BaRuAl (P4/nmm)
functional: ML-r2SCAN+rVV10
modulus of rigidity (G): 14.4 GPa